Q: What does ML-r2SCAN+rVV10 give for amorphous Si97N3 oxide (remark: a learned potential made the glass)?
A: The density (d) is 2.2 g/cm^3.

Task: estimate the ML-r2SCAN+rVV10 result for glassy NbSiOx (Nb:Si = 90:10) (remark: a learned potential made the glass).
Answer: density (d) 3.9 g/cm^3

Q: What does ML-r2SCAN+rVV10 give for glassy Al-Sr-Hf-O-N (cation ratio Al:Sr:Hf = 56:30:14, N/(N+O) = 0.46) (remark: a learned potential made the glass)?
A: The density (d) is 4.6 g/cm^3.

Q: What does ML-r2SCAN+rVV10 give for glassy WLaOx (W:La = 81:19) (remark: a learned potential made the glass)?
A: The density (d) is 5.7 g/cm^3.